Properties predicted by machine learning for materials that may not exist.

cesium dihydrogen phosphate (P4/mbm, #127) by ML-r²SCAN => formation energy from the elements -1.9 eV/atom
Ni₂P₃O₁₂ (C2/c, #15), neutral O vacancy, O-rich limit by ML-r²SCAN => defect formation energy 0.6 eV
LiSiC2 (I-4m2), (100) surface by ML-r²SCAN => surface formation energy 0.8 J m-2
single-layer PtS₂ in contact with Ir(111) by ML-r²SCAN+rVV10 => unrelaxed separation energy per unit area 1.8 J m-2
CdAg₂SiSe₂S₂ (C2, #5), Ag interstitial migration, ion charge: 1, path: the easiest by ML-r²SCAN on a learned potential's paths => diffusion energy barrier 0.1 eV
BaAg3Au (I4mm) by ML-r²SCAN => plasma frequency 4.3 eV
SrGe on an In₂AsP(001) substrate by ML-r²SCAN => interfacial energy -0.5 J m-2
NiNa₂Br₄ (Cmmm, #65) by ML-r²SCAN+U => effective hole mass 2.4 m0